In place of calculations or measurements, all entries below give a machine-learned model's estimate of what the named method would yield. Some random noise has been added.

Here the total neutral-cluster binding energy for the vacancy-dopant cluster Ge2PV in Si-I is given by ML-HSE06 as 2.99 eV.
Going by ML-HSE06, the interstitial binding energy (relative to the existing neutral cluster and a distant neutral interstitial, positive if bound) for α-germanium containing interstitial N attached to the vacancy-dopant cluster Se4V should be 1.1 eV.
In this work, the binding energy of the complex (positive = bound) for neutral pair from neutral constituents for the (Fᵢ + Li_Ge) complex in zinc-blende Si₀.₅Ge₀.₅ (ordered alloy structure) at the ML-HSE06 level is 2.06 eV.
We consider an interstitial Ru atom attached to a cluster of one As substituted next to a vacancy in germanium (remark: all defects neutral), for which the ML-HSE06 incremental interstitial binding energy is about 3.7 eV.
The total neutral-cluster binding energy obtained with ML-HSE06 for a single Ga2SV defect in Ge is 4.1 eV.
The attachment energy (one extra neutral interstitial joining a neutral cluster, positive if bound) that ML-HSE06 assigns to a single W interstitial attached to a vacancy with four Sb on neighbouring lattice sites in elemental silicon-I is 1.32 eV.
For the Sn4V complex in diamond-cubic Ge (Fd-3m) after capturing the Ti_i defect (remark: all defects neutral), the interstitial trapping energy expected from ML-HSE06 is 1.86 eV.
Based on ML-HSE06, the complex binding energy (neutral pair from neutral constituents, positive = bound) for silver on a lattice site complexed with sulfur in an interstitial position in Ge is estimated at 1.2 eV.
